Machine-learning estimates, not calculations

| Crystal | System | Functional | Result |
|---|---|---|---|
| hafnon (HfSiO₄) | Ta-for-Si substitution next to a vanadium interstitial defect | ML-estimated HSE06 hybrid DFT | binding energy E_b (positive means attraction) for Ta_{Si}⁺¹ + vanadiumᵢ⁺² → (Ta_{Si}–vanadiumᵢ)⁺³ -0.54 eV |
| 4H-SiC | nearest-neighbor pair of a Ni atom at an interstitial site and a Ti atom occupying a Si site | estimated HSE06 | binding energy for Ti_Si(0) + Ni_i(-1) → Ti_Si–Ni_i(-1) 0.8 eV |
| monoclinic Ga2O3 | Mg at a site normally held by Ga next to a single N interstitial | surrogate HSE06 | binding energy of the neutral pair 2.36 eV |
| 2H-MoS2 | Be on Mo's site next to Sc on Mo's site | ML-estimated HSE06 | binding energy for E_F pinned at mid-gap 0.27 eV |